Crystal  Functional  Remark  Threshold-voltage change (ΔV$_{TH}$) [V]
a-SiO$_2$/a-HfO$_2$ (oxide layer: 75% Pb + 25% Ga)  ML-r²SCAN  a learned potential made the glass; this method failed a lab check; the HfO2 is largely crystalline  -0.769